Learned estimates of DFT results for known or invented materials

We ran ML-DFT-r2SCAN on GeS (#59) and found that its C11 is 100 GPa.
When FeGeAl30 (P1) is calculated with ML-DFT-r2SCAN, the C11 is 153 GPa.
We ran ML-DFT-r2SCAN on Ta5SnZn (#123) and found that its C11 is 242 GPa.
We ran ML-DFT-r2SCAN on GaLi3 (#225) and found that its C11 is 38 GPa.
We ran ML-DFT-r2SCAN on ZnPd3Co4 (Im-3m) and found that its C11 is 216 GPa.
When Al6GaCu (#2) is calculated with ML-DFT-r2SCAN, the C11 is 142 GPa.
When MoY6S2 (#189) is calculated with ML-r2SCAN+rVV10, the C11 is 112 GPa.
We ran ML-DFT-r2SCAN on NiGeSb2 (#14) and found that its C11 is 123 GPa.
When La3NiP4Pd6Pt6 (#47) is calculated with ML-DFT-r2SCAN, the C11 is 240 GPa.
We ran ML-DFT-r2SCAN on Bi2InBa (#123) and found that its C11 is 58 GPa.
We ran ML-DFT-r2SCAN on Ga2CoDy (#63) and found that its C11 is 156 GPa.
We ran ML-DFT-r2SCAN on Rh2AuPtLa (#44) and found that its C11 is 230 GPa.
When W2Nb5Ta4 (#2) is calculated with ML-DFT-r2SCAN, the C11 is 283 GPa.
When Al2Pd9V (#123) is calculated with ML-DFT-r2SCAN, the C11 is 230 GPa.
When Pd20Ag6Al6Ti9 (#156) is calculated with ML-DFT-r2SCAN, the C11 is 239 GPa.
We ran ML-r2SCAN+rVV10 on MgSb4O6F10 (#2) and found that its C11 is 94 GPa.
We ran ML-DFT-r2SCAN on PtHoSi2 (#63) and found that its C11 is 200 GPa.
When V6AuCu (#1) is calculated with ML-DFT-r2SCAN, the C11 is 254 GPa.
When CaZn11Te10S2 (P-3m1) is calculated with ML-r2SCAN+rVV10, the C11 is 83 GPa.
We ran ML-DFT-r2SCAN on Au4Ni3Pt (Pmm2) and found that its C11 is 240 GPa.
When Rh4GeSi3 (R3) is calculated with ML-DFT-r2SCAN, the C11 is 333 GPa.
We ran ML-DFT-r2SCAN on Ca2Rh2Sn (C2/c) and found that its C11 is 119 GPa.
When AgRhGeS4 (Imma) is calculated with ML-r2SCAN+rVV10 and r2SCAN, the C11 is 152 GPa.
We ran ML-DFT-r2SCAN on Co2YAl3 (P-3m1) and found that its C11 is 216 GPa.